Within ML-r²SCAN+rVV10 with HSE06 band edges, 1L-HfS$_2$ on a bismuth (0001) electrode (remark: this method failed a lab check) is found to have an electron barrier of 0.23 eV.
Within ML-r²SCAN+rVV10 with HSE06 band edges, 1L-WSSe (Se side down) on an yttrium (0001) electrode (remark: this method failed a lab check) is found to have an electron barrier of 0.64 eV.